## Cu3TaSe4(110) covered by Pd(110), fit 2
ML-r2SCAN+rVV10 with HSE06 band edges results
remark: this method failed a lab check
Schottky barrier Φn: 1.28 eV

## P-6m2 TaN(10-10) on P63mc CdS(10-10)
ML-r2SCAN+rVV10 with HSE06 band edges results
remark: this method failed a lab check
Schottky barrier Φn: 0.97 eV